Estimates, from a fitted model

# ML-estimated elastic modulus [GPa]; ML-estimated formation enthalpy [eV/atom]; ML-estimated highest optical phonon frequency [THz]; ML-estimated bulk modulus B [GPa]
ZrB0.86N0.099O0.001 (space group Fm-3m, No. 225) is 293, -0.93, 22.1, 177
Sc0.5Dy1.5Ge2O7 is 161, -2.91, 27.0, 152